Estimates for ideal, clean interfaces

surrogate r2SCAN+rVV10 predicts that Pm-3m ScPd3(111) on Amm2 BaTiO3(100) (remark: this method failed a lab check: work of separation) has a work of separation of 1.8 J/m².
surrogate r2SCAN+rVV10 gives CrB-type TaB(010) on hexagonal SrAs(101̄0) (remark: this method failed a lab check: work of separation) a work of separation of 2.32 J/m².
surrogate r2SCAN+rVV10 gives In(101) on V-ended SrVO3(001) (cubic perovskite structure) (remark: this method has passed no lab check, and failed one on pairs that react) a work of separation of 0.8 J/m².
surrogate r2SCAN+rVV10 gives hexagonal Ta₃AlC₂(0001) on monoclinic Pt₃Si(111̄) a work of separation of 4.93 J/m².
surrogate r2SCAN+rVV10 gives face-centered cubic Pb(100) on body-centered cubic Na(111) a work of separation of 0.86 J/m².
surrogate r2SCAN+rVV10 gives F-43m AlAs(111)A on I41/a SrZnF4(112) a work of separation of 1.24 J/m².
surrogate r2SCAN+rVV10 predicts that hexagonal TaB₂(101̄1) on face-centered cubic Pt(100) has a work of separation of 4.73 J/m².
surrogate r2SCAN+rVV10 predicts that tetragonal ZrS(001) on cubic Cu₃NbS₄(100) (remark: this method failed a lab check: work of separation) has a work of separation of 0.68 J/m².